Surrogate-model predictions

As substituting for Hf directly beside one Sn atom in place of a host Hf atom in monoclinic HfO2 (P21/c) was studied in ML-predicted HSE06, where its fixed-charge binding energy for As_Hf(-3) + Sn_Hf(-2) → As_Hf–Sn_Hf(-5) equals -0.66 eV.